Surrogate-model predictions

When Pm-3n V3Sb(110) on P213 RhSi(110) is calculated with ML-estimated r2SCAN+rVV10, the W_sep is 5.21 J m⁻². When a cubic Co2MnGa(110)/tetragonal Nd2O2Te(103) junction is calculated with ML-estimated r2SCAN+rVV10 (remark: this method failed a lab check: work of separation), the W_sep is 1.48 J m⁻². We ran ML-estimated r2SCAN+rVV10 on P63mc AlN(11-20) on Fm-3m NdN(100) and found that its W_sep is 2.42 J m⁻². We ran ML-estimated r2SCAN+rVV10 on a cubic PdCu3(110)/cubic TiRu(110) junction and found that its W_sep is 3.87 J m⁻². When an orthorhombic Ag3Sn(001)/orthorhombic Pd3B(110) junction is calculated with ML-estimated r2SCAN+rVV10, the W_sep is 2.61 J m⁻². When a cubic HfRu(110)/cubic InTe(100) junction is calculated with ML-estimated r2SCAN+rVV10, the W_sep is 2.22 J m⁻². We ran ML-estimated r2SCAN+rVV10 on a hexagonal LaCu2(0001)/orthorhombic GeAsSe(001) junction (remark: this method failed a lab check: work of separation) and found that its W_sep is 1.93 J m⁻². We ran ML-estimated r2SCAN+rVV10 on P63/mmc Co(10-11) on R-3c InF3(0001) (remark: this method failed a lab check: work of separation) and found that its W_sep is 0.92 J m⁻². When a tetragonal AgLaOS(001)/tetragonal PrOI(001) junction is calculated with ML-estimated r2SCAN+rVV10, the W_sep is 0.51 J m⁻². When a tetragonal CuMnAs(100)/cubic Al(111) junction is calculated with ML-estimated r2SCAN+rVV10, the W_sep is 2.13 J m⁻². We ran ML-estimated r2SCAN+rVV10 on Aem2 Ta3S2(010) on R3c BiAlO3(11-20) (remark: this method failed a lab check: work of separation) and found that its W_sep is 1.19 J m⁻². We ran ML-estimated r2SCAN+rVV10 on a cubic NdZn(110)/orthorhombic TaB(001) junction and found that its W_sep is 3.17 J m⁻². We ran ML-estimated r2SCAN+rVV10 on a cubic LiTl(110)/hexagonal Tb(10-11) junction and found that its W_sep is 1.97 J m⁻². When an orthorhombic ZrPtGe(001)/cubic HfN(100) junction is calculated with ML-estimated r2SCAN+rVV10, the W_sep is 2.71 J m⁻². We ran ML-estimated r2SCAN+rVV10 on a cubic Ge(111)/cubic BeS(110) junction and found that its W_sep is 0.7 J m⁻². We ran ML-estimated r2SCAN+rVV10 on Na(110) bonded to ZrO2(001) (baddeleyite type) (remark: this method failed a lab check: a work of adhesion's change between two substrates) and found that its W_sep is 0.78 J m⁻². When a tetragonal LuPO4(100)/cubic BP(110) junction is calculated with ML-estimated r2SCAN+rVV10, the W_sep is 0.4 J m⁻². When TiN(001) bonded to orthorhombic perovskite-structured CaZrO3(001) is calculated with ML-estimated r2SCAN+rVV10 (remark: this method failed a lab check: a work of adhesion's change between two substrates), the W_sep is 1.25 J m⁻². We ran ML-estimated r2SCAN+rVV10 on Sr(111) on TiC(001) (rock salt structure) (remark: this method has passed no lab check, and failed one on pairs that react) and found that its W_sep is 1.4 J m⁻². We ran ML-estimated r2SCAN+rVV10 on Pm-3m NiAl(111) on P-3m1 SrMg2N2(10-11) (remark: this method failed a lab check: work of separation) and found that its W_sep is 1.68 J m⁻². We ran ML-estimated r2SCAN+rVV10 on a cubic Fe3Si(100)/cubic Ba2MgWO6(100) junction (remark: this method failed a lab check: work of separation) and found that its W_sep is 3.43 J m⁻². When a cubic Au(110)/hexagonal NdGa2(10-12) junction is calculated with ML-estimated r2SCAN+rVV10, the W_sep is 2.87 J m⁻². When Ta(110) on PdCoO2(01−12) (delafossite structure) is calculated with ML-estimated r2SCAN+rVV10 (remark: this method has passed no lab check, and failed one on pairs that react), the W_sep is 3.93 J m⁻². We ran ML-estimated r2SCAN+rVV10 on Fm-3m Ac(111) on Pm-3n V3Sn(111) and found that its W_sep is 2.57 J m⁻². When a cubic Pb(100)/cubic Na2Se(110) junction is calculated with ML-estimated r2SCAN+rVV10 (remark: this method failed a lab check: work of separation), the W_sep is 0.44 J m⁻². When Pmmn RuB2(001) on P4/nmm LaSF(001) is calculated with ML-estimated r2SCAN+rVV10 (remark: this method failed a lab check: work of separation), the W_sep is 1.5 J m⁻². When Fm-3m LaMg3(111) on Fm-3m Co2FeAl(111) is calculated with ML-estimated r2SCAN+rVV10, the W_sep is 3.16 J m⁻². When an orthorhombic Bi2MoO6(100)/cubic LiF(100) junction is calculated with ML-estimated r2SCAN+rVV10, the W_sep is 0.47 J m⁻². We ran ML-estimated r2SCAN+rVV10 on an orthorhombic Cu3Al(100)/trigonal HfSe2(0001) junction (remark: this method failed a lab check: work of separation) and found that its W_sep is 0.48 J m⁻². We ran ML-estimated r2SCAN+rVV10 on a hexagonal ZrB2(11-20)/cubic Au(111) junction and found that its W_sep is 3.04 J m⁻². We ran ML-estimated r2SCAN+rVV10 on V(110) bonded to MnP-structured NiSi(111) (remark: this method has passed no lab check, and failed one on pairs that react) and found that its W_sep is 4.56 J m⁻². When an orthorhombic RuB2(001)/cubic LuPd(100) junction is calculated with ML-estimated r2SCAN+rVV10, the W_sep is 3.82 J m⁻².